Estimates for ideal, clean interfaces

{"compound": "Ti (0001) in contact with NiSi (011)", "method": "ML-predicted r2SCAN+rVV10", "remark": "this method has passed no lab check, and failed one on pairs that react", "interfacial cleavage energy [J m-2]": 4.4}
{"compound": "Pm-3m YZn(100) on Pca21 CoAsS(010)", "method": "ML-predicted r2SCAN+rVV10", "remark": "this method failed a lab check: work of separation", "work of separation (WoS) [J m-2]": 2.9}